film of Cu (111) on CaMoO4 (112) by ML-r2SCAN+rVV10 with HSE06 band edges (remark: this method failed a lab check) → electron barrier height 0.7 eV
ScAgLiCl5 (C2/c) by ML-DFT-HSE06 → predicted band-gap energy 4.1 eV
amorphous 64.2Bi2O3·24.5Nb2O5·11.3TiO2 by ML-r2SCAN with HSE06's shift (remark: a learned potential made the glass; this method failed a lab check) → predicted optical band gap Eg from the Tauc plot 3.5 eV
amorphous Ta0.75Mg0.25O1.545N0.386 by ML-r2SCAN+rVV10 (remark: a learned potential made the glass) → E 118 GPa
LuBa3PO16 (P1) by ML-DFT-HSE06 → predicted band-gap energy 3.3 eV
Na2HgBr4 (I-4), (001) surface, from the bulk band edges by ML-r2SCAN+rVV10 → ionization potential 7.2 eV
Zr2AuPt7 (Cmmm), (010) surface by ML-RPBE → RPBE Ead(OH) 1.0 eV
film of Er (10-10) on SrS2 (112) by ML-r2SCAN+rVV10 with HSE06 band edges (remark: this method failed a lab check; 4f levels left out) → electron barrier height 0.6 eV
CuCsS2 (P-4m2), (001) surface by ML-r2SCAN+rVV10 → ionization potential 2.3 eV
β-Al1.25In0.25Ga0.5O3/β-(AlxGa1−x)2O3 (x = 0.125) heterojunction on β-Al1.25Ga0.75O3(001) by an ML model of a dielectric-dependent hybrid + spin-orbit coupling (remark: this method failed a lab check) → valence band discontinuity ΔEv (positive if higher in β-Al1.25In0.25Ga0.5O3) -0.2 eV
Zr3Fr2OF12 (R-3m) by ML-DFT-r2SCAN → E_f -3.8 eV/atom
Pd, isolated Mn impurity by ML-DFT-r2SCAN → solution energy referenced to the solute's elemental chemical potential -1.6 eV